# Estimates from a network trained on simulations for known or invented materials

We ran ML-r²SCAN on Sr2Au3GaSi4 (P-4m2, no. 115) and found that its reflectivity (633 nm) is 49.4 %.
We ran ML-r²SCAN+rVV10 on Ba2ScAg3Sb4 (P-4m2, no. 115) and found that its reflectivity (633 nm) is 38.4 %.
We ran ML-r²SCAN on CaZn5Ga7 (Fm-3c, no. 226) and found that its reflectivity (633 nm) is 80.6 %.
When Sc4TiAs5 (I4/m, no. 87) is calculated with ML-r²SCAN, the reflectivity (633 nm) is 42.3 %.